Compound	Space group	Functional	Result
Ca$_{2}$Y$_{4}$Mn$_{3}$Hg$_{3}$	Fm$\bar{3}$m, #225	ML-r2SCAN	magnetic polarization J 0.328 T
SnCl3	C2/m	ML-r2SCAN+rVV10	constant-volume specific heat capacity at 298 K 0.418 kJ/(kg K)